Task: estimate the ML-hybrid DFT (HSE06) result for a-Ti0.3Si0.27Sc0.22Al0.21Ox (remark: a learned potential made the glass).
Answer: predicted Eg including tail states 4.50 eV